These notes report only estimates from a machine-learned model of what the named methods would give, not calculations or measurements. Some random noise has been added.

For nitrogen on a host lattice site where BaGe6 (relaxed from COD 4341768) meets Si(110) (remark: an idealized interface), the ML-estimated r2SCAN segregation energy (minimum dopant energy over interface sites minus its energy within the semiconductor) is about -1.8 eV.
The ML-estimated r2SCAN functional places the energy of segregation (dopant at the optimal interface site minus dopant in the semiconductor) for an interstitial sodium atom placed at the Au-on-Ge(111) interface (remark: an idealized interface) at -0.8 eV.
System: the Ta0.6Si0.4O2.3/Si(100) heterointerface hosting sulfur substituting for Si (remark: an idealized interface; a learned potential made the glass); functional: ML-estimated r2SCAN; interfacial dopant segregation energy: -0.8 eV.
Estimated dopant segregation energy (best interface site relative to the semiconductor interior, negative if the interface is preferred) for Sn on Si(111) with one cobalt atom in an interstitial position at the interface (remark: an idealized interface) (ML-estimated r2SCAN): -1.2 eV.
With exchange and correlation described by ML-estimated r2SCAN, the dopant segregation energy (best interface site relative to the semiconductor interior, negative if the interface is preferred) for a substitutional sulfur atom at the interface of Si(111) with an overlayer of NbAu2 (remark: an idealized interface) is about -1.8 eV.
ML-estimated r2SCAN bulk-to-interface transfer energy (dopant energy at the best interface site minus that in the semiconductor) for one gold atom in an interstitial position at the plane of contact between Sr5Ge3 and Si(110) (remark: an idealized interface): -3.45 eV.
